| formula | space group | functional | remark | result |
|---|---|---|---|---|
| GeTeS | P21/c | ML-r2SCAN+rVV10 | - | hole mass 1.1 m₀ |
| amorphous Hf48Sr46Ti6 oxynitride with 7% N | - | ML-r2SCAN+rVV10 | a learned potential made the glass | mass density (ρ) 6.7 g/cc |
| amorphous hafnium strontium aluminum oxide (Sr/(Hf+Sr+Al) = 0.17, Al/(Hf+Sr+Al) = 0.03) | - | ML-r2SCAN+rVV10 | a learned potential made the glass | Young's modulus E 125 GPa |
| monoclinic Mo₂NiP₃ | P2/c, no. 13 | ML-r2SCAN meta-GGA | - | formation energy from the elements -0.6 eV/atom |